Estimated by a model fitted to DFT

compound & functional & remark & work of separation [J/m²] \\
\hline
cubic LaSn3 (100) on top of monoclinic TaAs2 (20-1) & ML-r2SCAN+rVV10 & - & 1.9 \\
orthorhombic Pt2Ge3 (100) on top of hexagonal Ti5Si3 (10-11) & ML-r2SCAN+rVV10 & - & 3.68 \\
cubic NdB6 (111) on top of orthorhombic FeP2 (001) & ML-r2SCAN+rVV10 & this method failed a lab check: work of separation & 2.15 \\
wurtzite CuI (0001)B on top of rhombohedral Bi2Se3 (0001) & ML-r2SCAN+rVV10 & - & 0.22 \\
Al (111) bonded to SiO2 (001) (α-cristobalite type) & ML-r2SCAN+rVV10 & this method failed a lab check: a work of adhesion's change between two substrates & 1.75 \\
CuZn (110) bonded to Zr-terminated orthorhombic perovskite-type SrZrO3 (101) & ML-r2SCAN+rVV10 & this method failed a lab check: a work of adhesion's change between two substrates & 1.11 \\
tetragonal TiAl (110) on top of β-FeSi2 (110) & ML-r2SCAN+rVV10 & this method failed a lab check: work of separation & 3.25 \\
R-3c LaCuO3(10-14) on Fm-3m KF(100) & ML-r2SCAN+rVV10 & this method failed a lab check: work of separation & 0.3 \\
rhombohedral Tl2O (0001) on top of tetragonal CdAs2 (100) & ML-r2SCAN+rVV10 & - & 0.51 \\
TiSi2 (021) [Cmcm] on top of fcc Rh (111) & ML-r2SCAN+rVV10 & - & 4.68 \\
Pnma NiSi(011) on Cmc21 Cs2S3(110) & ML-r2SCAN+rVV10 & this method failed a lab check: work of separation & 0.68 \\
hexagonal TaSi2 (0001) on top of hexagonal HfB2 (0001) & ML-r2SCAN+rVV10 & - & 5.23 \\
tetragonal VNi3 (001) on top of orthorhombic MoP2 (010) & ML-r2SCAN+rVV10 & - & 3.35 \\
P6/mmm NbB2(11-20) on P63mc GaN(0001)A & ML-r2SCAN+rVV10 & this method failed a lab check: work of separation & 3.41 \\
rhombohedral Y2C (0001) on top of trigonal CdAs2O6 (10-11) & ML-r2SCAN+rVV10 & this method failed a lab check: work of separation & 4.56 \\
R-3m KErTe2(10-14) on Pnma LaCrO3(001) & ML-r2SCAN+rVV10 & - & 1.01 \\
Cmcm LaRh(010) on Fm-3m NiO(100) & ML-r2SCAN+rVV10 & this method failed a lab check: work of separation & 1.21 \\
Ni (111) bonded to fluorite-type CeO2 (111) & ML-r2SCAN+rVV10 & this method failed a lab check: a work of adhesion's change between two substrates & 1.87 \\
tetragonal Mo3B2 (110) on top of cubic Ir (111) & ML-r2SCAN+rVV10 & - & 5.79 \\
orthorhombic CrB (010) on top of hcp Tl (10-11) & ML-r2SCAN+rVV10 & - & 2.13 \\
cubic CuI (110) on top of cubic GaSb (110) & ML-r2SCAN+rVV10 & - & 0.79 \\
hexagonal Ta2AlC (0001) on top of L12 NbIr3 (110) & ML-r2SCAN+rVV10 & - & 6.63 \\
tetragonal Pt3Ge (101) on top of fcc Pd (100) & ML-r2SCAN+rVV10 & - & 3.47 \\
cubic Co2MnSi (110) on top of tetragonal CuInS2 (101) & ML-r2SCAN+rVV10 & this method failed a lab check: work of separation & 1.71 \\
bcc Ta (110) on top of cubic C (110) & ML-r2SCAN+rVV10 & this method failed a lab check: work of separation & 6.05 \\
hexagonal MoC (11-20) on top of mullite-type Bi2Al4O9 (010) & ML-r2SCAN+rVV10 & this method failed a lab check: work of separation & 1.19 \\
TaN (11-20) [P-62m] on top of tetragonal TaO2 (110) & ML-r2SCAN+rVV10 & - & 1.41 \\
Pm-3m SrMg(100) on Pnma PdSi(011) & ML-r2SCAN+rVV10 & - & 2.42 \\
monoclinic Pt6Si5 (001) on top of hexagonal AuSn (10-11) & ML-r2SCAN+rVV10 & - & 2.14 \\
D022 NbGa3 (101) on top of rhombohedral KPrO2 (10-14) & ML-r2SCAN+rVV10 & this method failed a lab check: work of separation & 0.88 \\
Cmcm Hf3AlN(021) on Pnma BaI2(001) & ML-r2SCAN+rVV10 & this method failed a lab check: work of separation & 0.74 \\
fluorite ThO2 (111) on top of rhombohedral Sr2NI (11-20) & ML-r2SCAN+rVV10 & - & 0.53 \\